Estimates for ideal, clean interfaces

Task: estimate the ML-predicted r2SCAN+rVV10 result for the Cu(111)/YTaO4(−111) interface (remark: this method failed a lab check: a work of adhesion's change between two substrates).
Answer: W_sep 0.74 J m-2

Q: What does ML-predicted r2SCAN+rVV10 give for the LaMg(110)/Zr3Te(110) interface?
A: The W_sep is 2.37 J m-2.

Q: What does ML-predicted r2SCAN+rVV10 give for the Rb2S3(010)/ZnAl2Se4(100) interface?
A: The W_sep is 0.29 J m-2.

Task: estimate the ML-predicted r2SCAN+rVV10 result for Pnma BaCu2Se2(001) on P21/m PbTi3O7(001).
Answer: W_sep 0.8 J m-2

Q: What does ML-predicted r2SCAN+rVV10 give for the BaMoO3(111)/Ta5N6(0001) interface?
A: The W_sep is 2.79 J m-2.

Q: What does ML-predicted r2SCAN+rVV10 give for P63/mmc AuSn(10-11) on I4/mmm Ba2PbO4(001) (remark: this method failed a lab check: work of separation)?
A: The W_sep is 1.24 J m-2.

Q: What does ML-predicted r2SCAN+rVV10 give for Pm-3m VTc(110) on P4/nmm Ba2OTe(001) (remark: this method failed a lab check: work of separation)?
A: The W_sep is 1.06 J m-2.

Task: estimate the ML-predicted r2SCAN+rVV10 result for I41md NbP(101) on Fm-3m Li2Se(110) (remark: this method failed a lab check: work of separation).
Answer: W_sep 1.25 J m-2

Q: What does ML-predicted r2SCAN+rVV10 give for the As(0001)/tetragonal YSi2(001) interface?
A: The W_sep is 0.61 J m-2.

Task: estimate the ML-predicted r2SCAN+rVV10 result for the PrB6(111)/TmAu(111) interface.
Answer: W_sep 2.1 J m-2

Task: estimate the ML-predicted r2SCAN+rVV10 result for Ca(111) on Al2O3(100) (β-gallia structure) (remark: this method failed a lab check: a work of adhesion's change between two substrates).
Answer: W_sep 0.45 J m-2

Q: What does ML-predicted r2SCAN+rVV10 give for the Ba2ZrO4(001)/Na3AgO2(110) interface?
A: The W_sep is 0.84 J m-2.